monoclinic C₇H₄GaI₂ (#11) / ML-r²SCAN+rVV10 / enthalpy of formation 0.0 eV per atom
orthorhombic SrPtCuGa₅ (101) surface (#44) / ML-r²SCAN / workfunction 3.4 eV
Mn3CoSn2(PO4)6 (P1) / ML-r²SCAN+U / effective mass of electrons 4 m_0
triclinic Ga₃Al₁₀O₁₇ (#2) / ML-r²SCAN / enthalpy of formation -2.9 eV per atom
rhombohedral Sc₄Hf₃TiN₈ (#166) / ML-GGA-PBEsol / modulus of rigidity 186 GPa
rhombohedral Li₂Sr₃O₄ (10-17) surface (#166) / ML-r²SCAN / ionization potential (IP) 3.6 eV
rhombohedral K₇CaLu₂B₁₅O₃₀ (#155), neutral oxygen vacancy (VO), O-rich chemical potentials / ML-r²SCAN / formation energy E_f 6.1 eV
monoclinic RbNa₂Pb₃Ni₃In₃Se₁₂ (#10) / ML-HSE / estimated VBM–CBM gap 1.0 eV
tetragonal NiHf₄Te₃ (#129) / ML-HSE / estimated VBM–CBM gap 0.0 eV
Ir(111) on Li3PO4(110) (lithiophosphate structure) / ML-r²SCAN+rVV10 with HSE06 band edges / n-type Schottky barrier height 5.1 eV
ScPtCu4 (F-43m), (110) surface / ML-r²SCAN / surface energy σ 1.8 J m-2
triclinic K₂Ge₁₂O₂₅ (#1) / ML-HSE / static dielectric constant ε_0 10